Predictions of a model fitted to DFT.

Ni (nickel) (P6/mmm, No. 191), Sc in dilute solid solution | ML-r²SCAN | heat of solution from its element: -0.9 eV
Mo (Pm-3n), dilute Mg solute | ML-r²SCAN | heat of solution from its element: 0.9 eV
Nb (Im-3m), dilute Ga solute | ML-r²SCAN | heat of solution from its element: -0.8 eV
Pt (Fm-3m), dilute Ga solute | ML-r²SCAN | heat of solution from its element: -1.8 eV
Cu (copper) (Fm-3m, No. 225), La in dilute solid solution | ML-r²SCAN | heat of solution from its element: 2.3 eV
body-centered cubic aluminum, Hf in dilute solid solution | ML-r²SCAN | heat of solution from its element: -0.9 eV
bct indium, Al in dilute solid solution | ML-r²SCAN | heat of solution from its element: 0.6 eV
Mn (I-43m), dilute Cu solute | ML-r²SCAN | heat of solution from its element: -0.1 eV
alpha-tungsten, Zr in dilute solid solution | ML-r²SCAN | heat of solution from its element: 0.1 eV
alpha-chromium metal, Ge in dilute solid solution | ML-r²SCAN | heat of solution from its element: 0.0 eV
Zn (zinc) (I4_1/amd, No. 141), Nb in dilute solid solution | ML-r²SCAN | heat of solution from its element: 0.4 eV